Crystal; Space group; Case; Method; Remark; Result
Na2CoO3; C2/m; -; ML-r2SCAN+U; -; incompressibility 119 GPa
tetragonal YSi₂ (001)/Sr₂NI (101̄4); -; -; ML-r2SCAN+rVV10 with HSE06 band edges; this method failed a lab check; n-type barrier height 1.41 eV
In4As3P; Pmm2; interstitial H, in the growth that favours it most; ML-r2SCAN+rVV10 with HSE06 band edges; further charges may be stable; formation energy with the Fermi level at midgap 1.37 eV
SrTh₄N₅; Pmma, orthorhombic; (001) face; ML-r2SCAN+rVV10; -; work function φ 2.62 eV
MgScBO₄; Imma, orthorhombic; Mg–Sc antisite pair, charge: 0; ML-r2SCAN+U; -; close anti-site pair energy 0.20 eV
Sr₂Mo(OH)₆; P2₁/c, monoclinic; -; ML-r2SCAN; -; E_f -1.76 eV atom⁻¹
amorphous Ni81Zr12Ge7 oxide; -; -; ML-r2SCAN with HSE06's shift; "a learned potential made the glass; this method failed a lab check"; predicted optical band gap Eg from the Tauc plot 4.20 eV
ZnAlAsSe; R3m; C on As's site; ML-DD-RSH-CAM; further charges may be stable; (0/1−) CTL above the VBM 0.07 eV
amorphous Zr₃₀.₄Mg₃.₂Sr₂.₁O₆₀.₄N₃.₉; -; -; ML-r2SCAN; a learned potential made the glass; static k value 22.9
Be₂GeO₄; Pccn, orthorhombic; -; ML-r2SCAN; -; effective mass (holes) 2.53 m_e
crystalline Hf₃TiN₄ in contact with a-Al₂O₃, interfacial oxygen 7 nm⁻²; -; -; ML-r2SCAN; a learned potential made the glass; rigid work of separation 4.54 J m-2
Ir (111) bonded to Pd₂Si (0001); -; -; ML-r2SCAN+rVV10; this method failed a lab check; interface separation energy 3.63 J m-2
Cu6SnWS8; F-43m; neutral Cu vacancy, Cu-rich; ML-r2SCAN; -; energy of formation 0.80 eV
Be₂ZnBi₂Se₆; Immm, orthorhombic; -; ML-HSE06; -; predicted E_gap 0.95 eV
InAlN₂; Pmc2₁, orthorhombic; Mg substitutional on Al (MgAl); ML-r2SCAN with HSE06 band edges; further charges may be stable; (1+/0) CTL above the VBM 0.06 eV
bilayer of CrSeBr; -; -; ML-r2SCAN+rVV10; this method failed a lab check; separation energy per unit area 0.242 J m-2
Ag₂PoS₃; Cc, monoclinic; (131̄) face; an ML model of the study of adsorption in HSE06 (starting from r2SCAN+rVV10's structures); -; CO adsorption energy (HSE06) -0.22 eV
Co₂TaO₃; I4/mmm, tetragonal; (110) face; ML-r2SCAN; -; work function φ 3.72 eV
bilayer of CrP₂S₇; -; -; ML-r2SCAN+rVV10; this method failed a lab check; separation energy per unit area 0.222 J m-2
GaSb (100)/SrN₆ (011) heterointerface; -; -; ML-r2SCAN+rVV10 with HSE06 band edges; -; hole barrier from the film into the substrate 3.33 eV
V₃Pd in contact with a-ZrO₂; -; -; ML-r2SCAN; "a learned potential made the glass; this method failed a lab check"; EWF 4.07 eV
LiH₂PO₄; P2₁, monoclinic; -; ML-r2SCAN; -; predicted E_gap 6.62 eV
Sr₂₅H₂₇N₃O₄; P1, triclinic; -; ML-HSE06; -; predicted E_gap 1.47 eV
SrBi₂Ta₂O₉ (110) deposited on PtCoO₂ (0001); -; -; ML-r2SCAN+rVV10; this method failed a lab check; work of separation per unit area 2.79 J m-2
YOsB₂; Pnma, orthorhombic; -; ML-r2SCAN; -; modulus of rigidity 133 GPa
amorphous Ge-Se-In (30 at.% Se and 11 at.% In, balance Ge); -; -; ML-r2SCAN+rVV10; a learned potential made the glass; elastic modulus (E) 54 GPa
amorphous Sn77Ni8Hf8Te7 oxide; -; -; ML-r2SCAN+rVV10; a learned potential made the glass; material density 6.67 g/cc
Fr₈K₃Sb₇; C2, monoclinic; -; ML-r2SCAN+rVV10; without LO-TO splitting; highest-frequency Γ mode without LO–TO splitting 177 cm-1
La₂Ni₂SbP; P3m1, trigonal; -; ML-r2SCAN; -; incompressibility 96 GPa
Fe₃SiSn₂; P6/mmm, hexagonal; (0001) face; ML-RPBE; -; energy of hydrogen adsorption with the revised Perdew–Burke–Ernzerhof (RPBE) functional -0.62 eV
Li₂BeGeSe₄; Pmn2₁, orthorhombic; -; ML-r2SCAN; -; electron effective mass 0.60 m_e
GaNb₄Se₄S₄; F4̄3m, cubic; (100) face; ML-r2SCAN; -; work function φ 5.02 eV